Approximate values from a learned model for known or invented materials (not first-principles results).

Crystal; Symmetry; Theory; Result
La-Pd-Ga compound La2Pd9Ga; Cmmm, no. 65; ML-DFT-r2SCAN; ωp 3.35 eV
Mg4Pa6Al9Ir2Os3; Fmmm; ML-DFT-r2SCAN; ωp 1.89 eV
Zr3InH2; P4/mmm; ML-r²SCAN, from the Fermi surface; average plasma frequency ωp 3.64 eV
Y3N2; P1; ML-DFT-r2SCAN; ħω_p (r²SCAN) 1.93 eV
Ca-Nd-Ni-Bi compound CaNd2NiBi8; R-3m, no. 166; ML-DFT-r2SCAN; ωp 3.95 eV
Mg3Ag2Cd3; Imma; ML-DFT-r2SCAN; ωp 6.81 eV
Ca-Pd-Au compound Ca8PdAu4; R-3m, no. 166; ML-DFT-r2SCAN; ωp 2.71 eV
magnesium manganese ruthenium nitride MgMnRu2N; Pnma, no. 62; ML-DFT-r2SCAN; ωp 3.22 eV
scandium indium nitride Sc6In2N; P-3m1, no. 164; ML-DFT-r2SCAN; ωp 2.11 eV
tantalum iridium germanide TaIr4Ge; Cmmm, no. 65; ML-DFT-r2SCAN; ωp 3.89 eV
LaNi3Ge2; P63/mmc; ML-DFT-r2SCAN; ωp 4.51 eV
CaCu2GaGe; Imm2; ML-DFT-r2SCAN; ωp 5.57 eV
strontium tantalum oxide Sr10Ta4O3; I4/mmm, no. 139; ML-r²SCAN+rVV10; ωp 2.13 eV
YSb2P; P4mm, no. 99; ML-r²SCAN+rVV10; ωp 5.08 eV
lanthanum palladium germanide LaPdGe4; Cmcm, no. 63; ML-DFT-r2SCAN; ωp 4.44 eV
Ba3Ni4As2Pt3; Pmm2, no. 25; ML-DFT-r2SCAN; ωp 2.67 eV